Estimates for ideal, clean interfaces

Formula & Method & Remark & Interfacial work of separation [J m⁻²] \\
\hline
Ir$_{3}$Si$_{4}$(100) [Pnma] covered by Mo$_{2}$B(101) [I4/mcm] & ML-r2SCAN+rVV10 & - & 4.8 \\
NiSb(10$\bar{1}$1) [P6$_{3}$/mmc] covered by Au(100) [Fm$\bar{3}$m] & ML-r2SCAN+rVV10 & - & 2.6 \\
Pt(001) on WSi-ended W5Si3(110) (W5Si3 structure) & ML-r2SCAN+rVV10 & this method has passed no lab check, and failed one on pairs that react & 5.4 \\
P63/mcm Y5Si3(10-10) on P4/mbm Mo3B2(110) & ML-r2SCAN+rVV10 & - & 4.4 \\
Im-3m W(100) on C2/m NbTe2(20-1) & ML-r2SCAN+rVV10 & - & 2.4 \\
PbTe(100) [Fm$\bar{3}$m] covered by Hf$_{3}$AlN(001) [Cmcm] & ML-r2SCAN+rVV10 & this method failed a lab check: work of separation & 1.8 \\
Nb$_{3}$Al$_{2}$C(100) [P4$_{1}$32] covered by Ni$_{3}$Si(110) [Pm$\bar{3}$m] & ML-r2SCAN+rVV10 & - & 4.8 \\
Nb$_{3}$B$_{2}$(100) [P4/mbm] covered by TaRu(101) [P4/mmm] & ML-r2SCAN+rVV10 & - & 4.6 \\
Pb(111) [Fm$\bar{3}$m] covered by Mo$_{3}$B$_{2}$(100) [P4/mbm] & ML-r2SCAN+rVV10 & - & 2.4 \\
P63/mmc MnSb(10-10) on Cc BiScO3(010) & ML-r2SCAN+rVV10 & this method failed a lab check: work of separation & 1.2 \\
Pm-3m NbRh3(111) on I-4 InPS4(100) & ML-r2SCAN+rVV10 & this method failed a lab check: work of separation & 2 \\
Li$_{2}$Te(110) [Fm$\bar{3}$m] covered by BaO(100) [Fm$\bar{3}$m] & ML-r2SCAN+rVV10 & - & 0.5 \\
NiCl$_{2}$(0001) [R$\bar{3}$m] covered by YIr$_{2}$(111) [Fd$\bar{3}$m] & ML-r2SCAN+rVV10 & this method failed a lab check: work of separation & 0.8 \\
I4/mmm WSi2(110) on Cmcm VB(010) & ML-r2SCAN+rVV10 & - & 4.7 \\
Cu$_{3}$Au(111)/FeB-type HfSi(111) interface & ML-r2SCAN+rVV10 & this method has passed no lab check, and failed one on pairs that react & 2.8 \\
Fm-3m HfC(100) on Cmcm CrB(010) & ML-r2SCAN+rVV10 & - & 3.8 \\
Pd$_{2}$Si(0001) [P$\bar{6}$2m] covered by HfRu(110) [Pm$\bar{3}$m] & ML-r2SCAN+rVV10 & - & 3.8 \\
Pd(100) [Fm$\bar{3}$m] covered by NdPt$_{2}$(111) [Fd$\bar{3}$m] & ML-r2SCAN+rVV10 & - & 4 \\
WS$_{2}$(0001) [P6$_{3}$/mmc] covered by BiFeO$_{3}$(11$\bar{2}$0) [R3c] & ML-r2SCAN+rVV10 & - & 0.4 \\
BaWO$_{4}$(112) [I4$_{1}$/a] covered by TaGe$_{2}$(10$\bar{1}$1) [P6$_{2}$22] & ML-r2SCAN+rVV10 & this method failed a lab check: work of separation & 1 \\
RbLuS$_{2}$(0001) [R$\bar{3}$m] covered by AgAuF$_{4}$(112) [I4/mcm] & ML-r2SCAN+rVV10 & - & 0.7 \\
RbHoSe$_{2}$(0001) [R$\bar{3}$m] covered by YVO$_{4}$(100) [I4$_{1}$/amd] & ML-r2SCAN+rVV10 & - & 0.3 \\
Pm-3m YZn(110) on Cmcm Nb2B3(010) & ML-r2SCAN+rVV10 & - & 3.1 \\
RbCaF$_{3}$(110) [Pm$\bar{3}$m] covered by FePt(100) [P4/mmm] & ML-r2SCAN+rVV10 & this method failed a lab check: work of separation & 0.7 \\